Machine-learning estimates for known or invented materials (not simulated directly).

Ca6N2Se3 (R-3c) (at 300 K) was studied in ML-r2SCAN+rVV10, where its off-diagonal contribution to lattice thermal conductivity in percent equals 12.6.
Within ML-r2SCAN, RbSr3NbGe5O12 (P-1) (300 K) is found to have an off-diagonal contribution to lattice thermal conductivity in percent of 19.1.